# Output of a DFT surrogate for possibly hypothetical materials (not simulated directly)

rutile-structured MgF2(101)–Au(001) interface / ML-r²SCAN+rVV10 (remark: this method failed a lab check) / work of separation W_sep 0.45 J/m2